Properties predicted by machine learning for materials that may not exist (not first-principles results).

- B10H5BrO3 in Fmm2: ML-r2SCAN+rVV10 shear elastic modulus 6.7 GPa
- PtB12 in I4/mmm, (101) surface: ML-r2SCAN meta-GGA surface formation energy 1.72 J/m^2
- Sc5Si3 on CdZnTe2(001): ML-r2SCAN meta-GGA interfacial energy γ -0.19 J/m^2
- monolayer BiOCl on Pb(100): ML-r2SCAN+rVV10 Wad (unrelaxed) 0.25 J/m^2
- Na-doped Al at 700 K: ML-r2SCAN meta-GGA grain boundary segregation free energy -0.77 eV
- NbAs2 (001)/cubic C (110) interface, lattice match 2: ML-r2SCAN+rVV10 with HSE06 band edges (remark: this method failed a lab check) Schottky barrier to the conduction band 4.26 eV
- monolayer PtSe2 contacted by VS2: ML-r2SCAN+rVV10 Wad (unrelaxed) 0.31 J/m^2
- Yb2LiHS3 in Immm, no. 71: ML-r2SCAN meta-GGA E_form -1.72 eV per atom
- Ti7K6Te9Se18 in P-1, no. 2, neutral tellurium-site vacancy, Te-rich: ML-r2SCAN+rVV10 E_f 0.37 eV
- non-crystalline B24.9Pb8Hf4.8Si2.4O59.8: ML-r2SCAN meta-GGA (remark: a learned potential made the glass) DC dielectric constant 8.9
- CeBaTl2F8 in Pmmm, no. 47: ML-r2SCAN meta-GGA valence-band hole effective mass 2.23 m0
- MoHfO4 in P21/c, no. 14: ML-r2SCAN+U bulk modulus B 233 GPa
- (100) B5Sc2 surface in C2/c, no. 15: ML-r2SCAN meta-GGA work function φ 3.72 eV
- TiMoB3 in Cmcm: ML-r2SCAN meta-GGA free-carrier plasma frequency 4.58 eV
- CdZnSi2Sb4 in I-4, no. 82, rhodium-on-silicon substitution: an ML model of the study of a defect (r2SCAN, against HSE06's band edges) (remark: further charges may be stable) defect formation energy E_f (EF at midgap, most favorable chemical potentials) 2.21 eV
- Re8TlPo8Se8Cl31 in P1, no. 1: ML-HSE06+D3 E_form -0.69 eV per atom